Values estimated by a neural network:

At the ML-RPBE level, the (10-12) surface plane of ScIn5O4 (space group P-3m1, no. 164) shows a DFT-RPBE adsorption energy E_ads of O of 0.38 eV.

According to ML-r2SCAN+rVV10 with HSE06 band edges, monolayer PdSe2 on HfN(100) (remark: this method failed a lab check) has a barrier height Φ_Bn of 1.00 eV.

According to ML-DFT (r2SCAN), melt-quenched amorphous Si0.72Ta0.28O1.18N0.64 (remark: a learned potential made the glass) has a formation energy E_f of -2.15 eV atom⁻¹.

According to ML-DFT (r2SCAN), amorphous SiO2/HfO2 with an oxide layer of 50% V and 50% Mg (remark: a learned potential made the glass; this method failed a lab check; the HfO2 is largely crystalline) has a threshold voltage shift of -0.206 V.